compound; symmetry; method; ρ0λ along the best axis [×10⁻¹⁶ Ω m²]
ScMg2LaSr2; P1; ML-r²SCAN; 30.8
NiEuGe3; I4mm; ML-r²SCAN; 16.1